- Sn2Al2BeN4 (Pmn21), neutral N-site vacancy (V_N), N-rich conditions: ML-r2SCAN+rVV10 formation energy 3.53 eV
- YInN2 (I-42d), Y-site vacancy (V_Y): ML-HSE06 (remark: further charges may be stable) transition level above valence band (+1/0) 1.59 eV